Predictions of a model fitted to DFT for known or invented materials.

compound, method, remark, electron barrier [eV]
orthorhombic scandium digermanide (010)/hexagonal beryllium oxide (10-10), ML-r²SCAN+rVV10 with HSE06 band edges, this method failed a lab check, 4.2
cubic LuRh2(110)/orthorhombic SrGd2O4(001), ML-r²SCAN+rVV10 with HSE06 band edges, this method failed a lab check; 4f levels left out, 1.6
tetragonal titanium aluminide (101)/orthorhombic ScAlN2(110) [wurtzite (10-10)], ML-r²SCAN+rVV10 with HSE06 band edges, this method failed a lab check, 1.5
P42/mnm MoO2(100) on Cmc21 Si2N2O(110), ML-r²SCAN+rVV10 with HSE06 band edges, this method failed a lab check, 4.6
tetragonal zirconium trialuminide (101)/rhombohedral molybdenum disulfide (0001), ML-r²SCAN+rVV10 with HSE06 band edges, this method failed a lab check, 0.6
cubic platinum(110)/cubic Ca3BiN(110), ML-r²SCAN+rVV10 with HSE06 band edges, this method failed a lab check, 0.8
"Pm-3m NdB6(111) on F-43m ZnSe(111)B, fit 4", ML-r²SCAN+rVV10 with HSE06 band edges, this method failed a lab check; 4f levels left out, 0.8
orthorhombic hafnium digermanide (021)/cubic yttrium nitride (100), ML-r²SCAN+rVV10 with HSE06 band edges, this method failed a lab check, -0.2
tetragonal indium(101)/orthorhombic GeAsSe(001), ML-r²SCAN+rVV10 with HSE06 band edges, this method failed a lab check, 0.6
cubic FeNi3(111)/orthorhombic barium disilicate (100), ML-r²SCAN+rVV10 with HSE06 band edges, this method failed a lab check, 3.5
hexagonal Nb3Se4(10-10)/rhombohedral alumina(01-12), ML-r²SCAN+rVV10 with HSE06 band edges, this method failed a lab check, 3.6
tetragonal NbGa3(001)/cubic cesium lead fluoride (100), ML-r²SCAN+rVV10 with HSE06 band edges, this method failed a lab check, 1.4
cubic lanthanum dihydride (111)/cubic rubidium selenide (111), ML-r²SCAN+rVV10 with HSE06 band edges, this method failed a lab check, 0.0
cubic indium monotelluride (110)/tetragonal CdZnTe2(100) [zincblende (110)], ML-r²SCAN+rVV10 with HSE06 band edges, this method failed a lab check, 0.9
cubic Ti3AlC(100)/orthorhombic lanthanum yttrium oxide (100), ML-r²SCAN+rVV10 with HSE06 band edges, this method failed a lab check, 2.1
hexagonal carbon(0001)/orthorhombic ZrGeTe4(010), ML-r²SCAN+rVV10 with HSE06 band edges, this method failed a lab check, 0.4
tetragonal iridium oxide (100)/cubic zinc diselenide (100), ML-r²SCAN+rVV10 with HSE06 band edges, this method failed a lab check, 1.4
hexagonal tantalum diboride (10-11)/orthorhombic BaPdS2(010), ML-r²SCAN+rVV10 with HSE06 band edges, this method failed a lab check, 0.1
Fm-3m Pt(110) on R3m InSe(0001), ML-r²SCAN+rVV10 with HSE06 band edges, this method failed a lab check, 0.2
"tetragonal yttrium tetraboride (001)/cubic carbon(111), fit 3", ML-r²SCAN+rVV10 with HSE06 band edges, this method failed a lab check, 4.2
orthorhombic Pd3Te2(110)/rhombohedral germanium telluride (11-20), ML-r²SCAN+rVV10 with HSE06 band edges, this method failed a lab check, 0.7
cubic titanium nitride (100)/orthorhombic sodium magnesium fluoride (001), ML-r²SCAN+rVV10 with HSE06 band edges, this method failed a lab check, 2.0
tetragonal chromium dioxide (101)/cubic thorium dioxide (111), ML-r²SCAN+rVV10 with HSE06 band edges, this method failed a lab check, 4.0
orthorhombic vanadium monoboride (001)/tetragonal Sr4As2O(101), ML-r²SCAN+rVV10 with HSE06 band edges, this method failed a lab check, 0.2